C12H18F2O2 (space group P2_1/c) / ML-r2SCAN+rVV10 shifted to the HSE06 gap / Abbe number: 53.5
CoC4N2H4I2 (space group Cmmm) / ML-r2SCAN+rVV10 shifted to the HSE06 gap / Abbe number: 14.7
B17H16Al2 (space group P-1) / ML-r2SCAN+rVV10 shifted to the HSE06 gap / Abbe number: 14.3
InCo2VO6 (space group R3) / ML-r2SCAN+U shifted to the HSE06 gap / Abbe number: 9.4
YCd4S(BS3)3 (space group P-42m) / ML-r2SCAN shifted to the HSE06 gap / Abbe number: 16.6
RTA (rubidium titanyl arsenate) / ML-r2SCAN shifted to the HSE06 gap / Abbe number: 28.5
Rb2CoF5 (space group P4/mmm) / ML-r2SCAN shifted to the HSE06 gap / Abbe number: 45.2
C6H10CoO6 (space group C2/c) / ML-r2SCAN+U shifted to the HSE06 gap / Abbe number: 51.8